Estimated by a model fitted to DFT

With ML-r²SCAN+rVV10, we obtain for P63/mcm Zr5Al3C(10-10) on I-4 Zr3Te(110) a work of separation of 3.49 J/m².
With ML-r²SCAN+rVV10, we obtain for Pd(111) covered by Mo5Si3(100) a work of separation of 4.58 J/m².
Calculations on P63/mmc Ti(10-10) on C2/m Sc2Si2O7(110) with ML-r²SCAN+rVV10 (remark: this method failed a lab check: work of separation) yield a work of separation of 1.92 J/m².
With ML-r²SCAN+rVV10, we obtain for InF3(01-12) covered by RbErO2(0001) a work of separation of 0.57 J/m².
With ML-r²SCAN+rVV10, we obtain for MgMoN2(10-12) covered by KTaO3(100) a work of separation of 0.79 J/m².
Calculations on Fe(110) on Ti-ended Ti5Si3(0001) (Mn5Si3 structure) with ML-r²SCAN+rVV10 (remark: this method has passed no lab check, and failed one on pairs that react) yield a work of separation of 4.16 J/m².
Calculations on ThS2(001) covered by Cr5B3(112) with ML-r²SCAN+rVV10 (remark: this method failed a lab check: work of separation) yield a work of separation of 2.62 J/m².
With ML-r²SCAN+rVV10, we obtain for MoO3(100) covered by SnO(001) a work of separation of 0.62 J/m².
Calculations on BaCl2(100) covered by MgO(100) with ML-r²SCAN+rVV10 yield a work of separation of 0.26 J/m².
With ML-r²SCAN+rVV10, we obtain for V3B2(110) covered by ZrAl3(001) a work of separation of 4.1 J/m².
Calculations on Ag2F(01-11) covered by RuO2(110) with ML-r²SCAN+rVV10 yield a work of separation of 1.79 J/m².
Calculations on P63/mmc Hf3Al3C5(0001) on I4/mcm Ni2B(101) with ML-r²SCAN+rVV10 yield a work of separation of 3.89 J/m².